A fitted model's guesses for materials that may not exist (not simulated directly)

[ML-r2SCAN with HSE06's shift] 33.3Al2O3–48.5BaO–18.2P2O5 glass (mol%) (remark: a learned potential made the glass; this method failed a lab check): predicted Tauc band gap = 6.04 eV
[ML-r2SCAN with HSE06's shift] Al0.74Te0.26O1.029N0.4 glass (remark: a learned potential made the glass; this method failed a lab check): predicted Tauc band gap = 3.58 eV
[ML-r2SCAN with HSE06's shift] 92.3Al2O3–7.7HfO2 glass (mol%) (remark: a learned potential made the glass; this method failed a lab check): predicted Tauc band gap = 5.77 eV
[ML-r2SCAN with HSE06's shift] amorphous Ge41Al39Y12W8 oxide (remark: a learned potential made the glass; this method failed a lab check): predicted Tauc band gap = 4.77 eV
[ML-r2SCAN with HSE06's shift] 26.9B2O3–50.7SiO2–22.4Ta2O5 glass (mol%) (remark: a learned potential made the glass; this method failed a lab check): predicted Tauc band gap = 5.24 eV
[ML-r2SCAN with HSE06's shift] amorphous Sb40As4Se31Te25 (remark: a learned potential made the glass; this method failed a lab check): predicted Tauc band gap = 0.92 eV
[ML-r2SCAN with HSE06's shift] Ag64S22Te14 glass (remark: a learned potential made the glass; this method failed a lab check): predicted Tauc band gap = 1.21 eV
[ML-r2SCAN with HSE06's shift] Ge16In11Se73 glass (remark: a learned potential made the glass; this method failed a lab check): predicted Tauc band gap = 1.57 eV
[ML-r2SCAN with HSE06's shift] 51.5La2O3–21.2SiO2–16.7TiO2–10.6ZrO2 glass (mol%) (remark: a learned potential made the glass; this method failed a lab check): predicted Tauc band gap = 4.83 eV
[ML-r2SCAN with HSE06's shift] 83.7ZrO2–16.3La2O3 glass (mol%) (remark: a learned potential made the glass; this method failed a lab check): predicted Tauc band gap = 5.18 eV
[ML-r2SCAN with HSE06's shift] 48.9HfO2–37.5ZrO2–13.6Y2O3 glass (mol%) (remark: a learned potential made the glass; this method failed a lab check): predicted Tauc band gap = 5.28 eV
[ML-r2SCAN with HSE06's shift] amorphous Zn44Ge24Mo18W14 oxide (remark: a learned potential made the glass; this method failed a lab check): predicted Tauc band gap = 4.05 eV
[ML-r2SCAN with HSE06's shift] amorphous Mg52Si34Li14 oxide (remark: a learned potential made the glass; this method failed a lab check): predicted Tauc band gap = 5.51 eV
[ML-r2SCAN with HSE06's shift] amorphous B47Sc35Y18 oxide (remark: a learned potential made the glass; this method failed a lab check): predicted Tauc band gap = 6.02 eV
[ML-r2SCAN with HSE06's shift] Ga31Zr5Se64 glass (remark: a learned potential made the glass; this method failed a lab check): predicted Tauc band gap = 1.70 eV
[ML-r2SCAN with HSE06's shift] amorphous Se79Al21 oxynitride with 46% N (remark: a learned potential made the glass; this method failed a lab check): predicted Tauc band gap = 3.26 eV
[ML-r2SCAN with HSE06's shift] amorphous Zr58W24Te13Si5 oxide (remark: a learned potential made the glass; this method failed a lab check): predicted Tauc band gap = 4.11 eV
[ML-r2SCAN with HSE06's shift] Ge16In7Se46Te31 glass (remark: a learned potential made the glass; this method failed a lab check): predicted Tauc band gap = 1.04 eV
[ML-r2SCAN with HSE06's shift] Si0.94Sr0.06O1.387N0.369 glass (remark: a learned potential made the glass; this method failed a lab check): predicted Tauc band gap = 5.71 eV
[ML-r2SCAN with HSE06's shift] Ge32Sb11S26Se31 glass (remark: a learned potential made the glass; this method failed a lab check): predicted Tauc band gap = 1.35 eV
[ML-r2SCAN with HSE06's shift] Hf0.58La0.28Si0.08Ba0.06O0.635N0.776 glass (remark: a learned potential made the glass; this method failed a lab check): predicted Tauc band gap = 3.17 eV
[ML-r2SCAN with HSE06's shift] amorphous Hf89Lu11 oxynitride with 35% N (remark: a learned potential made the glass; this method failed a lab check): predicted Tauc band gap = 3.53 eV
[ML-r2SCAN with HSE06's shift] 56.5GeO2–30.5ZrO2–13Ta2O5 glass (mol%) (remark: a learned potential made the glass; this method failed a lab check): predicted Tauc band gap = 5.08 eV
[ML-r2SCAN with HSE06's shift] 40.7B2O3–37.4MgO–17.9Al2O3–4.1P2O5 glass (mol%) (remark: a learned potential made the glass; this method failed a lab check): predicted Tauc band gap = 6.80 eV
[ML-r2SCAN with HSE06's shift] Ge22Ag10Ga4Te64 glass (remark: a learned potential made the glass; this method failed a lab check): predicted Tauc band gap = 0.38 eV
[ML-r2SCAN with HSE06's shift] 65ZrO2–31SiO2–4HfO2 glass (mol%) (remark: a learned potential made the glass; this method failed a lab check): predicted Tauc band gap = 5.35 eV
[ML-r2SCAN with HSE06's shift] 81.9TiO2–6.4Nb2O5–11.7GeO2 glass (mol%) (remark: a learned potential made the glass; this method failed a lab check): predicted Tauc band gap = 4.07 eV
[ML-r2SCAN with HSE06's shift] amorphous Se84Nb16 oxide (remark: a learned potential made the glass; this method failed a lab check): predicted Tauc band gap = 4.04 eV
[ML-r2SCAN with HSE06's shift] 98.5SrO–1.5Na2O glass (mol%) (remark: a learned potential made the glass; this method failed a lab check): predicted Tauc band gap = 3.52 eV
[ML-r2SCAN with HSE06's shift] amorphous Ti45Lu35Nb20 oxide (remark: a learned potential made the glass; this method failed a lab check): predicted Tauc band gap = 4.24 eV
[ML-r2SCAN with HSE06's shift] amorphous Al52Ge26Si22 oxide (remark: a learned potential made the glass; this method failed a lab check): predicted Tauc band gap = 4.98 eV
[ML-r2SCAN with HSE06's shift] 29.5B2O3–48.5SiO2–22Al2O3 glass (mol%) (remark: a learned potential made the glass; this method failed a lab check): predicted Tauc band gap = 7.09 eV